Machine-learning estimates for materials that may not exist

Calculations on monoclinic AgIrS2 (space group P21/m) with ML-r2SCAN (remark: without LO-TO splitting) yield a highest-frequency Γ mode without LO–TO splitting of 427 cm^-1.
Calculations on triclinic Ba2Ti2Ge3O12 (space group P1) with ML-r2SCANh (remark: without LO-TO splitting) yield a highest-frequency Γ mode without LO–TO splitting of 904 cm^-1.
With ML-r2SCAN, we obtain for orthorhombic Sr2HfMgGe2O9 (space group Cmce) (remark: without LO-TO splitting) a highest-frequency Γ mode without LO–TO splitting of 874 cm^-1.
Calculations on BaLa2O4 (space group Pnma) with ML-r2SCANh (remark: without LO-TO splitting) yield a highest-frequency Γ mode without LO–TO splitting of 543 cm^-1.
With ML-r2SCAN, we obtain for orthorhombic ordered Ba0.75Sr0.25O (space group Cmmm) (remark: without LO-TO splitting) a highest-frequency Γ mode without LO–TO splitting of 381 cm^-1.
Calculations on tetragonal ZrMoSi (space group P4/nmm) with ML-r2SCAN (remark: without LO-TO splitting) yield a highest-frequency Γ mode without LO–TO splitting of 387 cm^-1.
Calculations on hexagonal UNi3 (space group P63/mmc) with ML-r2SCAN (remark: without LO-TO splitting) yield a highest-frequency Γ mode without LO–TO splitting of 227 cm^-1.
Calculations on Cs4Dy3BiS8 (space group R-3m) with ML-r2SCAN+rVV10 (remark: without LO-TO splitting) yield a highest-frequency Γ mode without LO–TO splitting of 284 cm^-1.
Calculations on triclinic ordered Ti0.25Hf0.75O2 (space group P-1) with ML-HSE06 (remark: without LO-TO splitting) yield a highest-frequency Γ mode without LO–TO splitting of 810 cm^-1.
Calculations on Mg3Ti2ZrN6 (space group I-4m2) with ML-r2SCAN (remark: without LO-TO splitting) yield a highest-frequency Γ mode without LO–TO splitting of 689 cm^-1.
With ML-r2SCAN, we obtain for trigonal Cs2Sr7 (space group P-3m1) (remark: without LO-TO splitting) a highest-frequency Γ mode without LO–TO splitting of 134 cm^-1.
Calculations on rhombohedral RaSn2N2 (space group R-3m) with ML-r2SCAN+rVV10 (remark: without LO-TO splitting) yield a highest-frequency Γ mode without LO–TO splitting of 561 cm^-1.
With ML-r2SCAN+U, we obtain for rhombohedral Ga2ZnVO6 (space group R3) (remark: without LO-TO splitting) a highest-frequency Γ mode without LO–TO splitting of 709 cm^-1.
With ML-r2SCAN, we obtain for hexagonal Ba2ThGeO6 (space group P63/mmc) (remark: without LO-TO splitting) a highest-frequency Γ mode without LO–TO splitting of 767 cm^-1.
Calculations on trigonal Rb2LiLuF6 (space group P312) with ML-r2SCAN (remark: without LO-TO splitting) yield a highest-frequency Γ mode without LO–TO splitting of 510 cm^-1.
Calculations on cubic RuMnCoGe (space group F-43m) with ML-r2SCAN (remark: without LO-TO splitting) yield a highest-frequency Γ mode without LO–TO splitting of 255 cm^-1.